Surrogate-model predictions (not first-principles results).

| formula | symmetry | functional | largest shear thickness coupling k2 [%] |
|---|---|---|---|
| MgZnSe2 | P-4m2 | ML-r²SCAN | 1.2 |
| HfZrS6 | Pm | ML-r2SCAN+rVV10 and r2SCAN | 0.1 |
| Lu6Sc5AlO18 | Cm | ML-r²SCAN | 0.4 |
| AlY₃S₆ | No. 36 | ML-r²SCAN | 0.2 |
| BeCdSi₂As₄ | No. 82 | ML-r²SCAN | 0.1 |
| CaPrAlO4 | P212121 | ML-r²SCAN | 0.3 |
| Zr2Pt2GaSb | I-42d | ML-r²SCAN | 0.2 |
| Re₂CrMgLi₂B₆P₁₂ | No. 8 | ML-r²SCAN | 1.8 |
| Al₄CdAs₄S | No. 160 | ML-r²SCAN | 0.1 |
| SrTiBe3Bi2O9 | R3 | ML-r²SCAN | 22.1 |
| Zn3SeS2 | Cc | ML-r²SCAN | 0.1 |
| melilite-type MnSr₂Si₂O₇ | - | ML-r2SCAN+U and HSE06 | 0.2 |
| SnMn₂ZnO₆ | No. 1 | ML-r2SCAN+U and HSE06 | 4.0 |
| MgIn2Te2Se2 | C2 | ML-r2SCAN+rVV10 and r2SCAN | 2.2 |
| LiGaSi | F-43m | ML-r²SCAN | 0.6 |
| SnGaPt₂Zr₂ | No. 24 | ML-r²SCAN | 0.2 |
| Co₂VO₇Lu | No. 8 | ML-r2SCAN+U and HSE06 | 5.0 |
| Ba2Ra2Mg5CrN8 | P4 | ML-r²SCAN | 1.0 |
| CrTlGeSeS₃ | No. 109 | ML-r2SCAN+rVV10 and r2SCAN | 0.5 |
| YZn₂AgO₄ | No. 121 | ML-r²SCAN | 9.0 |
| Zn₂GeSiAs₄ | No. 82 | ML-r²SCAN | 0.2 |
| Zn3TeO2 | Cc | ML-r²SCAN | 2.2 |
| MgCu₂GeTe₄ | No. 121 | ML-r2SCAN+rVV10 and r2SCAN | 0.0 |
| WInYO₆ | No. 102 | ML-r²SCAN | 0.9 |
| YBiV2O8 | I-4m2 | ML-r²SCAN | 0.9 |
| RaGe₄O₉ | No. 5 | ML-r²SCAN | 3.2 |
| Cu2Sc2O5 | Pna21 | ML-r2SCAN and HSE06 | 0.1 |
| MoTiBa₃O₈ | No. 216 | ML-r²SCAN | 1.6 |
| MgBe2O3 | Cc | ML-r²SCAN | 2.5 |
| Ga₂Ti₂Po₂O₁₁ | No. 185 | ML-r²SCAN | 3.6 |
| Hg₃Sr₆Te₃Se₂S₂₀ | No. 1 | ML-r2SCAN+rVV10 and r2SCAN | 4.6 |
| FeO3Br | P212121 | ML-r2SCAN+rVV10 and r2SCAN | 0.6 |